Estimates for ideal, clean interfaces

- HfGeO4(001) deposited on Ca3BiN(100): estimated r2SCAN+rVV10 interfacial work of separation 2 J/m2
- ScSe(100) deposited on TaBO4(110): estimated r2SCAN+rVV10 (remark: this method failed a lab check: work of separation) interfacial work of separation 1.2 J/m2
- Nb3B2(111) deposited on LaMg(100): estimated r2SCAN+rVV10 interfacial work of separation 2.8 J/m2
- LaSe(100) deposited on TbMg(110): estimated r2SCAN+rVV10 interfacial work of separation 1 J/m2
- Nb2B3(010) deposited on YbIn(110): estimated r2SCAN+rVV10 interfacial work of separation 3.1 J/m2
- NbP(001) deposited on Lu(0001): estimated r2SCAN+rVV10 interfacial work of separation 3.9 J/m2
- Fd-3m HfMo2(110) on Fm-3m MnS(100): estimated r2SCAN+rVV10 (remark: this method failed a lab check: work of separation) interfacial work of separation 2.5 J/m2
- SiTe2(10-10) deposited on monoclinic Al2O3(100): estimated r2SCAN+rVV10 (remark: this method failed a lab check: work of separation) interfacial work of separation 0.2 J/m2
- Ba2OTe(001) deposited on MgTe2(100): estimated r2SCAN+rVV10 interfacial work of separation 0.4 J/m2
- CaBr2(010) deposited on Sr4P2O(001): estimated r2SCAN+rVV10 interfacial work of separation 0.4 J/m2
- TiN(001) on Y-ended YB2(0001) (aluminium diboride structure): estimated r2SCAN+rVV10 (remark: this method has passed no lab check, and failed one on pairs that react) interfacial work of separation 1.7 J/m2
- SrCl2(111) deposited on TeO3(0001): estimated r2SCAN+rVV10 interfacial work of separation 0.8 J/m2